Estimates for ideal, clean interfaces

| Compound | Method | Work of separation (WoS) [J m-2] |
|---|---|---|
| film of hexagonal Y5Ge3 (0001) on cubic Ni (111) | ML-estimated r2SCAN+rVV10 | 3.07 |
| film of tetragonal CuInTe2 (110) on orthorhombic RbO (011) | ML-estimated r2SCAN+rVV10 | 0.29 |